Mg2P2O7 (space group C2/m), Al on Mg's site, in the growth that favours it most
functional: ML-r2SCAN with HSE06 band edges
remark: further charges may be stable
formation energy with Fermi level in mid gap: 0.81 eV

amorphous W25Ge19Se45Te11
functional: ML-r2SCAN+rVV10
remark: a learned potential made the glass
density: 6.80 g/cm³

melt-quenched amorphous Co$_{24}$Mo$_{17}$Si$_{22}$B$_{37}$
functional: ML-DFT (r2SCAN)
remark: a learned potential made the glass
density: 6.75 g/cm³

Mg$_3$ZnS$_4$ (space group #121), interstitial sulfur
functional: ML-hybrid DFT (HSE06)
remark: further charges may be stable
transition level above valence band (+1/0): 0.57 eV

TaInMg$_2$N$_4$ (space group #121)
functional: ML-DFT (r2SCAN)
electron effective mass: 0.37 electron masses

PbCd$_3$Hf$_4$N$_2$ (space group #164)
functional: ML-DFT (LDA)
bulk modulus: 128 GPa

V2H on c-BN(001)
functional: ML-r2SCAN with HSE06 band edges
remark: this method failed a lab check
electron barrier: 3.00 eV

Rb$_5$Cs$_3$Fr$_2$Cl$_5$O$_{10}$ (space group #14), for T = 300 K
functional: ML-DFT (r2SCAN)
isotopically pure lattice thermal conductivity: 0.47 W/(m K)

amorphous Si52Sr38Sc10 oxide
functional: ML-DFT (r2SCAN)
remark: a learned potential made the glass
formation energy: -3.19 eV/atom

Ni5Al4 (space group I4/mmm), (110) surface
functional: ML-RPBE
adsorption energy of H by RPBE: -0.39 eV

Ir (iridium) (space group #194), isolated Rh solute atom
functional: ML-DFT (r2SCAN)
heat of solution from its element: -0.05 eV

C$_{18}$H$_{22}$CoI$_4$O$_{16}$ (space group #2)
functional: ML-r2SCAN+rVV10
electron effective mass: 6.6 electron masses

ML ZrNCl/ZrSiSe interface
functional: ML-r2SCAN+rVV10
unrelaxed work of separation: 0.23 J/m²

TiMgLi$_2$O$_4$(01$\bar{1}$5) (space group #166), from the bulk band edges
functional: ML-DFT (r2SCAN)
ionization energy: 6.05 eV

Ba$_4$SeTe$_3$ (space group #65)
functional: ML-hybrid DFT (HSE06)
electronic permittivity: 5.11

AuPd$_7$Ge (space group #44)
functional: ML-DFT (r2SCAN)
formation energy: -0.18 eV per atom

HfW2O8 (space group P213), (100) surface, from the bulk band edges
functional: ML-r2SCAN+U
ionization energy: 9.45 eV

ML SnSe/Cu(111) interface
functional: ML-r2SCAN+rVV10 with HSE06 band edges
remark: this method failed a lab check
electron barrier: 0.71 eV

LaAgF4 (space group P4/mmm)
functional: ML-DFT (r2SCAN)
static dielectric constant: 9.8

amorphous Al67La33 oxynitride with 32% N
functional: ML-DFT (r2SCAN)
remark: a learned potential made the glass
static dielectric constant: 15.8

ThGa2SiC (space group Cmcm), (112) surface
functional: ML-DFT (r2SCAN)
work function: 3.78 eV

ZnGeAs$_2$ (zinc germanium diarsenide) (space group #122), (213)-oriented surface
functional: ML-RPBE
adsorption energy of OH by RPBE: -0.06 eV

a-SiO$_2$/a-HfO$_2$ interface with Ta–La oxide interlayer (cation ratio 75:25)
functional: ML-DFT (r2SCAN)
remark: a learned potential made the glass; this method failed a lab check; the HfO2 is largely crystalline
threshold shift: -0.264 V

ScLa$_4$GeTeS(01$\bar{1}$2) (space group #166)
functional: ML-DFT (r2SCAN)
work function: 2.80 eV